Predictions of a model fitted to DFT for real and hypothetical materials.

With ML-r2SCAN with HSE06 band edges, we obtain for a H interstitial defect (H_{i}) in Sr6Y2Al4O15 (C2) (at the defect's most favorable μ limit) (remark: further charges may be stable) a midgap formation energy of 0.72 eV.
Calculations on Se on the P site (Se_{P}) in Ag3Sn2Si3P6 (I-43m) (at the defect's most favorable μ limit) with ML-r2SCAN with HSE06 band edges (remark: further charges may be stable) yield a midgap formation energy of 1.26 eV.
With ML-r2SCAN with HSE06 band edges, we obtain for Te on the As site (Te_{As}) in VRuAs (F-43m) (at the defect's most favorable μ limit) (remark: further charges may be stable) a midgap formation energy of 0.76 eV.
With ML-r2SCAN with HSE06 band edges, we obtain for I on the Te site (I_{Te}) in IrSbTe (P213) (at the defect's most favorable μ limit) (remark: further charges may be stable) a midgap formation energy of 1.40 eV.
Calculations on F on S's site in SrS3 (Aea2) (in the growth that favours it most) with ML-r2SCAN+rVV10 with HSE06 band edges (remark: further charges may be stable) yield a midgap formation energy of 0.13 eV.
With ML-r2SCAN with HSE06 band edges, we obtain for a missing Hg atom (v_{Hg}) in CsAcHgTe3 (Cmcm) (at the defect's most favorable μ limit) (remark: further charges may be stable) a midgap formation energy of 0.81 eV.
With ML-r2SCAN+rVV10 with HSE06 band edges, we obtain for Ge on Sn's site in Ag2SnTeSe2 (Cmc21) (in the growth that favours it most) (remark: further charges may be stable) a midgap formation energy of 0.08 eV.
With an ML model of the study of a defect (r2SCAN+rVV10, against HSE06's band edges), we obtain for Ga on the Ge site (Ga_{Ge}) in germanium monosulfide (GeS) (Pnma) (remark: further charges may be stable) a defect formation energy for a midgap Fermi level, minimized over the allowed atomic chemical potentials of 0.91 eV.